ML-GGA-PBEsol predicts that Co4Ga2Ge5 (R-3m) has a formation energy from the elements of -0.21 eV per atom.